ML estimates for real and hypothetical materials (not first-principles results):

formula; space group; functional; result
tetragonal SnO2(100)/perovskite YScO3(100) stack; -; ML-r²SCAN+rVV10 with HSE06 band edges; valence band offset of SnO2 with respect to YScO3 0.0 eV
Ag7Sn6Se10S4; Cmmm; ML-r²SCAN+rVV10; estimated energy band gap 0.0 eV
Mn2TbO5; Pbam; ML-r²SCAN+U; effective mass of electrons 5 m_e
Rh5Ru14Ir3Y14La7; P4/mbm; ML-r2SCAN; intraband plasma frequency 3.0 eV